Machine-learning estimates, not calculations

According to ML-estimated HSE06, interstitial As (As_i) diffusion in polar orthorhombic HfO2 (space group Pca21, no. 29) (+3 charge state) has a migration barrier of 2.17 eV.